| formula | space group | theory | energy offset between the first and second valence bands [eV] |
|---|---|---|---|
| KGaAl₂Br₈ | R3̄, rhombohedral | ML-r2SCAN+rVV10 | 0.699 |